Surrogate-model predictions

Formula, Space group, Case, Functional, Result
baddeleyite-type hafnium(IV) oxide, -, defect pair of a hafnium-site vacancy and a boron atom occupying a hafnium lattice site, ML-predicted DFT-HSE06, binding energy of the complex (positive if bound) for B_Hf′ + V_Hf′′ → (B_Hf–V_Hf)′′′ 1.06 eV
4H-SiC, P63mc, Sr on C's site next to Ti on C's site, estimated DFT-HSE06, binding energy of the complex (positive if bound) for EF at midgap 1.24 eV